Within ML-r2SCAN meta-GGA, Na2AuAl7 (P4mm) is found to have a colour CIELAB (L*) of 83.3.
Within ML-r2SCAN meta-GGA, Sr₂Pd₄Sn₃Sb (P4̄m2) is found to have a colour CIELAB (L*) of 83.0.
BaMg2Rh2 (P4/mbm) was studied in ML-r2SCAN meta-GGA, where its colour CIELAB (L*) equals 76.4.
Co₆Zn₆Sn (Immm) was studied in ML-r2SCAN meta-GGA, where its colour CIELAB (L*) equals 80.5.
Within ML-r2SCAN meta-GGA, Y3WB7 (Cmcm) is found to have a colour CIELAB (L*) of 70.1.
Ta₂Pt₉Al (P4/mmm) was studied in ML-r2SCAN meta-GGA, where its colour CIELAB (L*) equals 79.6.
Within ML-r2SCAN meta-GGA, Sc₉Cu₂Si₉Ge (P4/mbm) is found to have a colour CIELAB (L*) of 76.3.
Al₃CSi (Cmcm) was studied in ML-r2SCAN meta-GGA, where its colour CIELAB (L*) equals 75.8.
BaNb₂P₂ (I4/mmm) was studied in ML-r2SCAN meta-GGA, where its colour CIELAB (L*) equals 69.6.
Within ML-r2SCAN meta-GGA, Sr₃PtGe₃ (C2/m) is found to have a colour CIELAB (L*) of 70.2.
Within ML-r2SCAN meta-GGA, V₃Zn₂Ag₄Ir₁₈Au₃ (P3m1) is found to have a colour CIELAB (L*) of 85.3.
Within ML-r2SCAN meta-GGA, La₄Ni₂RuPt₃ (C2/m) is found to have a colour CIELAB (L*) of 78.7.